Estimated by a model fitted to DFT

| Formula | Symmetry | System | Theory | Result |
|---|---|---|---|---|
| diamond (C) | - | N-N pair (N(C)–N(i)) | estimated HSE06 | E_bind (N(C)^{+} + N(i)^{-} -> (N(C)–N(i))^{0}, positive = bound) 4.12 eV |
| Si | - | N-Na pair (N(i)–Na(i)) | estimated HSE06 | E_bind (neutral defects, positive = bound) 1.48 eV |
| beta-Ga2O3 | C2/m | Al-Cl pair (Al(Ga)–Cl(i)) | ML-predicted HSE06 | E_bind (Fermi energy at mid-gap, positive = bound) 0.17 eV |
| 4H-SiC | P6_3mc | Cl-Li pair (Cl(C)–Li(i)) | ML-predicted HSE06 | E_bind (Cl(C)^{0} + Li(i)^{+} -> (Cl(C)–Li(i))^{+}, positive = bound) 1.08 eV |